Estimates for ideal, clean interfaces

Formula  Theory  Remark  Interfacial work of separation [J/m²]
monoclinic TaSe₃(001) on a cubic V₃Sb(110) substrate  estimated r2SCAN+rVV10  -  3.26
TaN(112̄0) [P6̄m2] on an AuCu3-type TmIn₃(111) substrate  estimated r2SCAN+rVV10  -  2.77
Fd-3m ZrW2(110) on Pm-3m VTc(100)  estimated r2SCAN+rVV10  -  5.76
I-42m Cu2WS4(001) on Fm-3m ThO2(110)  estimated r2SCAN+rVV10  -  0.56
cubic NdSe(100) on a hexagonal YCuO₂(112̄2) substrate  estimated r2SCAN+rVV10  this method failed a lab check: work of separation  1.36
hexagonal MgB₂(101̄1) on a marcasite-type CuSe₂(010) substrate  estimated r2SCAN+rVV10  -  1.8
MoSi2-type TaNi₂(110) on a TaN(101̄0) [P6̄2m] substrate  estimated r2SCAN+rVV10  -  4.1
1T-PtTe₂(0001) on a cubic LaMg₂(111) substrate  estimated r2SCAN+rVV10  -  1.63
Fm-3m Pb(110) on P63/mmc Be(0001)  estimated r2SCAN+rVV10  -  1.29
cubic V₃Si(110) on an α-MoGe₂(001) substrate  estimated r2SCAN+rVV10  -  4.73
Pt(111) coating on YB₆(111)  estimated r2SCAN+rVV10  this method has passed no lab check, and failed one on pairs that react  3.56
hexagonal NbAu₂(112̄0) on a tetragonal BiOCl(001) substrate  estimated r2SCAN+rVV10  this method failed a lab check: work of separation  0.67
trigonal TiSe₂(0001) on a cubic Nb₃Pt(111) substrate  estimated r2SCAN+rVV10  -  2.58
Na(110) coating on TaSi₂(0001)  estimated r2SCAN+rVV10  this method has passed no lab check, and failed one on pairs that react  1.23
hexagonal Hf₅Ge₃(101̄0) on a cubic ZrIr₃(110) substrate  estimated r2SCAN+rVV10  -  5.74
hexagonal NbSi₂(101̄0) on a B2 HoMg(100) substrate  estimated r2SCAN+rVV10  -  3.22
body-centered tetragonal In(110) on a cubic OsSi(100) substrate  estimated r2SCAN+rVV10  this method failed a lab check: work of separation  2.52
cubic SrPd₂(111) on a pyrite-type PdSb₂(100) substrate  estimated r2SCAN+rVV10  -  1.93
α-SeO₂(100) on an ε-GaSe(0001) substrate  estimated r2SCAN+rVV10  -  0.19
Pa-3 PdAs2(110) on Fd-3m Bi2Ru2O7(110)  estimated r2SCAN+rVV10  -  1.28
hexagonal Ho(101̄0) on a rhombohedral RbDyO₂(101̄4) substrate  estimated r2SCAN+rVV10  this method failed a lab check: work of separation  1.52
cubic HfRu(110) on a tetragonal Mo₃B₂(100) substrate  estimated r2SCAN+rVV10  -  4.6
tetragonal CsAgO(110) on a monoclinic V₂O₅(001) substrate  estimated r2SCAN+rVV10  -  0.64
Be(0001) coating on NiSi(111)  estimated r2SCAN+rVV10  this method has passed no lab check, and failed one on pairs that react  2.84